Compound; Symmetry; Case; Theory; Work function [eV]
Fe2Co3Ni2; C2/m; (10-1) surface; ML-r2SCAN; 4.42